Neural-network predictions for real and hypothetical materials (not calculations).

MgO(110) covered by CuZn(110)
functional: ML-r2SCAN+rVV10 with HSE06 band edges
n-SBH: 3.05 eV

CoAl(110) on NaCl(001) (rock salt structure)
functional: ML-r2SCAN+rVV10 with HSE06 band edges
n-SBH: 3.12 eV

CaF2(110) covered by Zr(0001)
functional: ML-r2SCAN+rVV10 with HSE06 band edges
n-SBH: 2.75 eV

MgF2(101) covered by Au(001)
functional: ML-r2SCAN+rVV10 with HSE06 band edges
n-SBH: 3.82 eV

AlF3(01−12) covered by K(110)
functional: ML-r2SCAN+rVV10 with HSE06 band edges
n-SBH: 1.52 eV

Al2SiO5(101) covered by Bi(0001)
functional: ML-r2SCAN+rVV10 with HSE06 band edges
n-SBH: 2.72 eV

corundum-structured In2O3(01−12) covered by Ni(111)
functional: ML-r2SCAN+rVV10 with HSE06 band edges
n-SBH: -0.10 eV

La(001) on AlN(10−10) (wurtzite structure)
functional: ML-r2SCAN+rVV10 with HSE06 band edges
n-SBH: 2.44 eV

MgSiN2(100) covered by Pt(001)
functional: ML-r2SCAN+rVV10 with HSE06 band edges
n-SBH: 3.65 eV

Mo(110) on MgWO4(010) (wolframite structure)
functional: ML-r2SCAN+rVV10 with HSE06 band edges
n-SBH: 0.50 eV

CdF2(110) covered by CuPd(110)
functional: ML-r2SCAN+rVV10 with HSE06 band edges
n-SBH: 1.09 eV

Cu(111) on Sr-ended SrZrO3(010) (orthorhombic perovskite structure)
functional: ML-r2SCAN+rVV10 with HSE06 band edges
n-SBH: 2.11 eV

Nb(110) on Sc2O3(110) (bixbyite structure)
functional: ML-r2SCAN+rVV10 with HSE06 band edges
n-SBH: 1.50 eV

tetragonal zirconia-structured HfO2(001) covered by Al3Sc(111)
functional: ML-r2SCAN+rVV10 with HSE06 band edges
n-SBH: 1.48 eV

β-silicon nitride-structured Si3N4(0001) covered by Pd(111)
functional: ML-r2SCAN+rVV10 with HSE06 band edges
n-SBH: 4.22 eV

bixbyite-structured In2O3(110) covered by Tl(0001)
functional: ML-r2SCAN+rVV10 with HSE06 band edges
n-SBH: -0.12 eV

CeO2(111) covered by Fe(110)
functional: ML-r2SCAN+rVV10 with HSE06 band edges
n-SBH: 0.72 eV

LiF(001) covered by Pb(111)
functional: ML-r2SCAN+rVV10 with HSE06 band edges
n-SBH: 6.00 eV

Pb-terminated PbTiO3(100) covered by Zn(0001)
functional: ML-r2SCAN+rVV10 with HSE06 band edges
n-SBH: 1.26 eV

YF3(010) covered by RuAl(110)
functional: ML-r2SCAN+rVV10 with HSE06 band edges
n-SBH: 3.68 eV

CuZn(110) on SnO2(100) (rutile structure)
functional: ML-r2SCAN+rVV10 with HSE06 band edges
n-SBH: -0.40 eV

Pd(111) on ZnO(10−10) (wurtzite structure)
functional: ML-r2SCAN+rVV10 with HSE06 band edges
n-SBH: 0.67 eV

YOF(0001) covered by Ga(010)
functional: ML-r2SCAN+rVV10 with HSE06 band edges
n-SBH: 3.15 eV

Co(0001) on Y2SiO5(001) (X2 oxyorthosilicate structure)
functional: ML-r2SCAN+rVV10 with HSE06 band edges
n-SBH: 3.24 eV